Machine-learning estimates, not calculations

- YZn(100) [Pm$\bar{3}$m] on top of MgPd(100) [Pm$\bar{3}$m]: surrogate r2SCAN+rVV10 work per unit area to separate the interface into two free surfaces 3.62 J m-2
- ScAl$_3$(110) [Pm$\bar{3}$m] on top of ScAuSn(110) [F$\bar{4}$3m]: surrogate r2SCAN+rVV10 (remark: this method failed a lab check: work of separation) work per unit area to separate the interface into two free surfaces 2.16 J m-2
- Pnma TiSi(210) on Pnnm FeP2(010): surrogate r2SCAN+rVV10 (remark: this method failed a lab check: work of separation) work per unit area to separate the interface into two free surfaces 2.53 J m-2
- TiRu(111) [Pm$\bar{3}$m] on top of Mo(100) [Im$\bar{3}$m]: surrogate r2SCAN+rVV10 work per unit area to separate the interface into two free surfaces 4.97 J m-2
- NbAu$_2$(11$\bar{2}$0) [P6/mmm] on top of BaSrTi$_2$O$_6$(100) [I4mm] [perovskite (110)]: surrogate r2SCAN+rVV10 (remark: this method failed a lab check: work of separation) work per unit area to separate the interface into two free surfaces 1.46 J m-2
- Pd(111) [Fm$\bar{3}$m] on top of MgCu$_2$(111) [Fd$\bar{3}$m]: surrogate r2SCAN+rVV10 work per unit area to separate the interface into two free surfaces 4.14 J m-2
- ZrSi(111) [Cmcm] on top of Ta$_2$Se(001) [P4/nmm]: surrogate r2SCAN+rVV10 work per unit area to separate the interface into two free surfaces 0.76 J m-2
- ZrOS(110) [P2$_1$3] on top of YScO$_3$(001) [Pnma]: surrogate r2SCAN+rVV10 work per unit area to separate the interface into two free surfaces 2.03 J m-2
- Ni$_3$C(11$\bar{2}$3) [R$\bar{3}$c] on top of RuP$_2$(010) [Pnnm]: surrogate r2SCAN+rVV10 (remark: this method failed a lab check: work of separation) work per unit area to separate the interface into two free surfaces 3.33 J m-2
- F-43m GaP(110) on R-3m SnSb2Te4(0001): surrogate r2SCAN+rVV10 work per unit area to separate the interface into two free surfaces 0.28 J m-2
- Ta$_3$B$_2$(110) [P4/mbm] on top of Ca$_2$SnO$_4$(010) [Pbam]: surrogate r2SCAN+rVV10 (remark: this method failed a lab check: work of separation) work per unit area to separate the interface into two free surfaces 3.71 J m-2
- BP(100) [F$\bar{4}$3m] on top of LiBr(100) [Fm$\bar{3}$m]: surrogate r2SCAN+rVV10 work per unit area to separate the interface into two free surfaces 0.41 J m-2
- YAg(110) [Pm$\bar{3}$m] on top of Pd$_2$Ge(10$\bar{1}$0) [P$\bar{6}$2m]: surrogate r2SCAN+rVV10 work per unit area to separate the interface into two free surfaces 3.08 J m-2
- Zn(0001) [P6$_3$/mmc] on top of Ir(110) [Fm$\bar{3}$m]: surrogate r2SCAN+rVV10 work per unit area to separate the interface into two free surfaces 4.12 J m-2
- Ni$_3$Si(100) [Pm$\bar{3}$m] on top of ScB$_{12}$(100) [Fm$\bar{3}$m]: surrogate r2SCAN+rVV10 work per unit area to separate the interface into two free surfaces 4.73 J m-2
- Pt-terminated PtCoO$_2$(0001) covered by Bi(0001): surrogate r2SCAN+rVV10 (remark: this method has passed no lab check, and failed one on pairs that react) reversible work per unit area to separate the interface into two free surfaces 2.77 J m-2
- Pm-3m Ti3InN(100) on P4/mmm BaNb4O6(001): surrogate r2SCAN+rVV10 work per unit area to separate the interface into two free surfaces 3.59 J m-2
- Ti$_3$O(0001) [P$\bar{3}$1c] on top of CoB(001) [Pnma]: surrogate r2SCAN+rVV10 work per unit area to separate the interface into two free surfaces 6.46 J m-2
- NiSb(0001) [P6$_3$/mmc] on top of MgAu(111) [Pm$\bar{3}$m]: surrogate r2SCAN+rVV10 work per unit area to separate the interface into two free surfaces 2.44 J m-2
- PtSn(10$\bar{1}$0) [P6$_3$/mmc] on top of InPO$_4$(011) [Cmcm]: surrogate r2SCAN+rVV10 (remark: this method failed a lab check: work of separation) work per unit area to separate the interface into two free surfaces 0.84 J m-2
- Co$_2$Al$_9$(001) [P2$_1$/c] on top of PtGe$_2$(110) [Pnnm]: surrogate r2SCAN+rVV10 work per unit area to separate the interface into two free surfaces 2.25 J m-2
- Pt$_2$Si(101) [I4/mmm] on top of InS(010) [Pnnm]: surrogate r2SCAN+rVV10 (remark: this method failed a lab check: work of separation) work per unit area to separate the interface into two free surfaces 1.43 J m-2
- TbNiSb(110) [F$\bar{4}$3m] on top of CaF$_2$(110) [Fm$\bar{3}$m]: surrogate r2SCAN+rVV10 work per unit area to separate the interface into two free surfaces 0.84 J m-2
- Ti$_3$AlC$_2$(0001) [P6$_3$/mmc] on top of TiIr$_3$(100) [Pm$\bar{3}$m]: surrogate r2SCAN+rVV10 work per unit area to separate the interface into two free surfaces 6.38 J m-2
- Fd-3m TiW(111) [bcc (111)] on Im-3m Ta(111): surrogate r2SCAN+rVV10 work per unit area to separate the interface into two free surfaces 6.91 J m-2
- Al(100) [Fm$\bar{3}$m] on top of SrHCl(001) [P4/nmm]: surrogate r2SCAN+rVV10 (remark: this method failed a lab check: work of separation) work per unit area to separate the interface into two free surfaces 0.25 J m-2
- AlN(10$\bar{1}$0) [P6$_3$mc] on top of SiO$_2$(110) [I$\bar{4}$2d]: surrogate r2SCAN+rVV10 work per unit area to separate the interface into two free surfaces 2.81 J m-2
- Im-3m Ta(110) on Pnma Co2Si(100): surrogate r2SCAN+rVV10 work per unit area to separate the interface into two free surfaces 5.44 J m-2
- Zr$_3$Si(110) [P4$_2$/n] on top of Pd$_4$S(100) [P$\bar{4}$2$_1$c]: surrogate r2SCAN+rVV10 work per unit area to separate the interface into two free surfaces 4.77 J m-2
- Pm-3m RbAu(100) on Pmc21 InGaN2(010) [wurtzite (10-10)]: surrogate r2SCAN+rVV10 work per unit area to separate the interface into two free surfaces 1.04 J m-2
- Pm-3m LiTl(110) on I-42d CuInSe2(101): surrogate r2SCAN+rVV10 (remark: this method failed a lab check: work of separation) work per unit area to separate the interface into two free surfaces 1.09 J m-2
- V(100) [Im$\bar{3}$m] on top of Ir$_2$P(110) [Fm$\bar{3}$m]: surrogate r2SCAN+rVV10 work per unit area to separate the interface into two free surfaces 5.01 J m-2